Estimates, from a fitted model

Each compound, then its ML-estimated band gap [eV]
Zr0.26Ti0.74S3 = 1.18
SnZr0.73Ti0.27Se3 = 0.84
BiYbTeSeO = 0.33
VZn2NdO6 = 2.86
BaLaAuS3 = 2.48
Y1.6In0.4O3 = 4.77
Rb2SrSe2O6 = 5.01
NiBiCl0.95I0.05O2 = 2.44
BAs0.2P0.8S4 = 3.00
Cd0.57Mg0.43Te = 2.30
SmNaGeS4 = 3.03
SnIn2K2S6 = 2.57
SbTeBr = 1.35
In0.75Al0.25Ag1.75Sb5.75Se11 = 1.00
V2Fe2SrO8 = 1.58
Cu2NbKSe2S2 = 2.16
Cs0.99K0.01ZnF3 = 7.72
Cr2VLiNa2O10 = 2.20
Sn0.52Pb0.48Se = 0.23
GaKBaSe3 = 2.83
Tm0.99Dy0.01AgTe2 = 1.23
BiTlAs2S6 = 1.56
GaZnAlO4 = 5.49
Nd3Mg0.5SiS6.95Se0.05 = 2.67